According to ML-r²SCAN+rVV10, a dilute Sb dopant in Sr (P6₃/mmc, hexagonal) has a heat of solution from its element of -2.21 eV.

According to ML-HSE06, the (10-14) surface of Ni2CoMoO6 (R3) (from the bulk band edges) has an ionization potential of 7.28 eV.

At the ML-r²SCAN with HSE06's shift level, amorphous Nb66As15Ga12Al7 oxide (remark: a learned potential made the glass; this method failed a lab check) shows a predicted Tauc gap of 4.25 eV.

According to ML-r²SCAN+rVV10, Ba₂Y₂Bi₂S (I4/mmm, tetragonal) has a shear modulus of 21.7 GPa.

According to ML-r2SCAN, NdCo₂Ge₂ (P6₄22, hexagonal) has a shear modulus of 63 GPa.

According to ML-r2SCAN, LaGa₂(112̄2) surface (P6/mmm, hexagonal) has a work function of 3.54 eV.

According to ML-HSE06, Rb3Li3Pu4Np2Se12 (P-1) has a predicted band gap of 1.52 eV.

At the ML-r2SCAN level, the (010) surface of Ba2YTlTe5 (Cmc21) shows an ionization potential of 5.12 eV.

According to ML-r²SCAN+rVV10, monolayer ZrSe2 on Ti2CCl2 has a unrelaxed work of separation of 0.24 J/m².

At the ML-r²SCAN+rVV10 level, Cu(111) on TiSi2(001) (C54 structure) (remark: this method failed a lab check) shows a work of separation of 3.19 J/m².

At the ML-r²SCAN with hybrid band edges level, a Ge channel with an amorphous P₂O₃ dielectric (remark: a learned potential made the glass; this method failed a lab check) shows an electron barrier of 4.55 eV.

At the ML-HSE06 with spin–orbit coupling level, the junction between ZnSe₁₋ₓTeₓ (x = 0.5625) and InAs₁₋ₓPₓ (x = 0.25) on AlAs₀.₃₇₅P₀.₆₂₅(001) (remark: this method failed a lab check) shows a hole barrier from the first layer into the second of -0.27 eV.

At the ML-PBEsol level, Ti6HgB8C (C2/m) shows a formation energy of -0.97 eV/atom.

According to ML-r2SCAN, ScTi₄Zn₂Ga₃Ge₂Ru₃ (Pmm2, orthorhombic) has a plasma frequency of 1.87 eV.

At the ML-r2SCAN level, a Hf₅Ga₃ contact to BeTe(001) shows an interface energy of 0.52 J/m².

At the ML-r2SCAN level, Mg2Pt5In (Pbam) shows a plasma frequency of 3.90 eV.

According to ML-r²SCAN+rVV10, ScMg₁₆Al₁₂(110) surface (I4̄3m, cubic) has a work function of 3.83 eV.

According to ML-r2SCAN, Ba2GeP2N6 (C2221) has a mean lattice thermal conductivity with one isotope of each element at 300 K by the Boltzmann equation in r2SCAN of 6.3 W/(m K).

According to ML-r²SCAN+rVV10, Cd(0001)/fluorite-structured CoSi₂(111) (remark: this method failed a lab check) has a work of separation of 1.61 J/m².

At the ML-r²SCAN with HSE06 band edges level, Al incorporated on the Ge sublattice (Al_{Ge}) in TiPtGe (F4̄3m, cubic) (in the growth limit that most favours this defect) (remark: further charges may be stable) shows a formation energy with Fermi level in mid gap of -0.23 eV.

At the ML-r2SCAN level, an Au₃In contact to GaN(0001̄) shows an interface energy of 1.00 J/m².

According to ML-r2SCAN, BaIn₄Se₇ (C2, monoclinic) has a bulk modulus of 23.2 GPa.

At the ML-r2SCAN level, Ca3Mg27Be8Al9Cr2 (P3) shows a plasma frequency of 2.74 eV.

At the ML-r²SCAN+rVV10 level, Cs₂NaZnBr₅ (Pc, monoclinic) shows an electron effective mass of 0.41 m_e.